Surrogate-model predictions

## 4H-SiC, vacancy-mediated bismuth diffusion on the carbon sublattice, 2+ charge state
ML-estimated r2SCAN meta-GGA results
migration barrier: 5.83 eV

## α-quartz GeO₂, interstitial iron diffusion, 1+ charge state
ML-r2SCAN meta-GGA results
migration barrier: 0.22 eV

## tetragonal ZrO₂, interstitial nickel diffusion, 1+ charge state
ML-estimated r2SCAN meta-GGA results
migration barrier: 1.81 eV